orthorhombic Te₁₁Mg₉Ni₄ in Cmmm, no. 65 / ML-r²SCAN+rVV10 / formation energy -0.70 eV/atom
InAsSb (12.5% Sb)/Zn₀.₃₁₂₅Cd₀.₁₈₇₅Mg₀.₅Se, coherently strained to (001)-oriented Zn₀.₂₅Cd₀.₇₅Se / ML-HSE06 + spin-orbit coupling (remark: this method failed a lab check) / hole barrier from the first layer into the second 1.46 eV
cubic LaPd₂Pb in Fm-3m, no. 225 / ML-DFT (r2SCAN) / bulk modulus 88 GPa
monoclinic Ba₃Cd₃Hg₆Cl₄O₁₆ in Cc, no. 9 / ML-DFT (r2SCAN) / formation energy -1.16 eV/atom
a-Si₁₈.₇La₁₂.₉Al₇.₄O₄₇.₆N₁₃.₄ / an ML model of a learned potential / density 4.15 g/cm³
rhombohedral Ag₂GaAl₂ in R-3m, no. 166 / ML-DFT (r2SCAN) / plasma frequency 7.40 eV
triclinic Mg₄PtPb₂F₁₄ in P1, no. 1 / ML-GW (G0W0@r²SCAN) / estimated band gap 5.86 eV
monoclinic Y₂Ta₂Hg₂I₂O₁₇ in C2/c, no. 15 / ML-r²SCAN+rVV10 / hole mass 5.7 m_e
Ba3As4 in P2/m, Ba migration by the vacancy mechanism, path: the easiest / ML-r²SCAN+rVV10 on a learned potential's paths / migration barrier 0.96 eV
monoclinic RbGd₆NO₁₀ in Cm, no. 8 / ML-DFT (r2SCAN) / static dielectric constant 15.7
hexagonal CaPd₆In in P-6m2, no. 187 / ML-DFT (r2SCAN) / estimated band gap 0.00 eV
D88 Ti₅Si₃(10-10)/trigonal CaSb₂O₆(10-12) contact / ML-r²SCAN+rVV10 with HSE06 band edges (remark: this method failed a lab check) / electron barrier 0.20 eV
orthorhombic yttrium(III) selenide (Y₂Se₃) in Fddd, no. 70, Co incorporated on the Y sublattice (Co_Y), growth conditions most conducive to defect formation / ML-r²SCAN with HSE06 band edges (remark: further charges may be stable) / formation energy with Fermi level in mid gap 1.42 eV
In0.9375Ga0.0625As/In0.9375Ga0.0625P on In0.25Al0.75As(001) / ML-HSE06 + spin-orbit coupling (remark: this method failed a lab check) / hole barrier from the first layer into the second 0.62 eV
tetragonal BiOF(001)/monoclinic Nb₂O₅(100) heterostructure / ML-r²SCAN+rVV10 with HSE06 band edges / valence offset (film less substrate) -0.06 eV
a-Si₂₂.₈Sc₉.₇Ta₂.₁O₆₅.₄ / an ML model of a learned potential / density 2.88 g/cm³